ML estimates for known or invented materials:

Pd₃Tc on top of a-HfO₂
functional: ML-r²SCAN
remark: a learned potential made the glass
rigid work of separation: 1.36 J m⁻²

Be₃Ta on top of a-ZrO₂
functional: ML-r²SCAN
remark: a learned potential made the glass
rigid work of separation: 3.48 J m⁻²

Pt3Tc on amorphous HfO2
functional: ML-r²SCAN
remark: a learned potential made the glass
rigid work of separation: 1.91 J m⁻²

Ni3Cu on amorphous HfO2
functional: ML-r²SCAN
remark: a learned potential made the glass
rigid work of separation: 1.83 J m⁻²

SiNi on top of a-ZrO₂
functional: ML-r²SCAN
remark: a learned potential made the glass
rigid work of separation: 1.62 J m⁻²

Cu₃Tc on top of a-HfO₂
functional: ML-r²SCAN
remark: a learned potential made the glass
rigid work of separation: 1.33 J m⁻²

crystalline Ta₃NbN₄ on top of a-HfO₂
functional: ML-r²SCAN
remark: a learned potential made the glass
rigid work of separation: 1.40 J m⁻²

largely disordered La₃Ti on top of a-HfO₂, interfacial oxygen 7 nm⁻²
functional: ML-r²SCAN
remark: a learned potential made the glass
rigid work of separation: 3.48 J m⁻²

Ba₃Hf on top of a-HfO₂
functional: ML-r²SCAN
remark: a learned potential made the glass
rigid work of separation: 2.58 J m⁻²

Zn3Ag on amorphous ZrO2
functional: ML-r²SCAN
remark: a learned potential made the glass
rigid work of separation: 0.76 J m⁻²

crystalline IrZn on top of a-Al₂O₃
functional: ML-r²SCAN
remark: a learned potential made the glass
rigid work of separation: 1.41 J m⁻²

crystalline Be on top of a-ZrO₂, interfacial oxygen 2 nm⁻²
functional: ML-r²SCAN
remark: a learned potential made the glass
rigid work of separation: 3.06 J m⁻²

AlSc on top of a-HfO₂, interfacial oxygen 4.5 nm⁻²
functional: ML-r²SCAN
remark: a learned potential made the glass
rigid work of separation: 3.51 J m⁻²

crystalline Ru₃AlC₄ on top of a-HfO₂
functional: ML-r²SCAN
remark: a learned potential made the glass
rigid work of separation: 2.35 J m⁻²

Pt₃La on top of a-ZrO₂, interfacial oxygen 7 nm⁻²
functional: ML-r²SCAN
remark: a learned potential made the glass
rigid work of separation: 3.32 J m⁻²

ZnZr on top of a-HfO₂
functional: ML-r²SCAN
remark: a learned potential made the glass
rigid work of separation: 2.71 J m⁻²

largely disordered BeW on amorphous Al2O3 with 4.5 O/nm² between them
functional: ML-r²SCAN
remark: a learned potential made the glass
rigid work of separation: 2.14 J m⁻²

largely disordered AuTi on top of a-Al₂O₃, interfacial oxygen 2 nm⁻²
functional: ML-r²SCAN
remark: a learned potential made the glass
rigid work of separation: 2.70 J m⁻²

crystalline Zr3Nb on amorphous Al2O3 with 4.5 O/nm² between them
functional: ML-r²SCAN
remark: a learned potential made the glass
rigid work of separation: 2.75 J m⁻²

crystalline Mo₃AlC₄ on top of a-ZrO₂, interfacial oxygen 2 nm⁻²
functional: ML-r²SCAN
remark: a learned potential made the glass
rigid work of separation: 3.29 J m⁻²

La₃Ta on top of a-HfO₂
functional: ML-r²SCAN
remark: a learned potential made the glass
rigid work of separation: 3.08 J m⁻²

HfNi on top of a-HfSiO₄, interfacial oxygen 7 nm⁻²
functional: ML-r²SCAN
remark: a learned potential made the glass
rigid work of separation: 2.58 J m⁻²

crystalline Zr₃ScN₄ on top of a-ZrO₂, interfacial oxygen 7 nm⁻²
functional: ML-r²SCAN
remark: a learned potential made the glass
rigid work of separation: 4.85 J m⁻²

crystalline WTaC₂ on top of a-HfO₂
functional: ML-r²SCAN
remark: a learned potential made the glass
rigid work of separation: 1.82 J m⁻²